1. amorphous Ge37Ga63: ML-r2SCAN with HSE06's shift (remark: a learned potential made the glass; this method failed a lab check) predicted Tauc gap 0.69 eV
2. amorphous (SiO<sub>2</sub>)<sub>0.57</sub>(GeO<sub>2</sub>)<sub>0.34</sub>(ZnO)<sub>0.09</sub>: ML-r2SCAN with HSE06's shift (remark: a learned potential made the glass; this method failed a lab check) predicted Tauc gap 5.33 eV
3. amorphous Zr<sub>30</sub>Se<sub>56</sub>S<sub>14</sub> (at.%): ML-r2SCAN with HSE06's shift (remark: a learned potential made the glass; this method failed a lab check) predicted Tauc gap 1.89 eV
4. amorphous (In<sub>2</sub>O<sub>3</sub>)<sub>0.482</sub>(B<sub>2</sub>O<sub>3</sub>)<sub>0.245</sub>(SrO)<sub>0.182</sub>(Al<sub>2</sub>O<sub>3</sub>)<sub>0.091</sub>: ML-r2SCAN with HSE06's shift (remark: a learned potential made the glass; this method failed a lab check) predicted Tauc gap 3.17 eV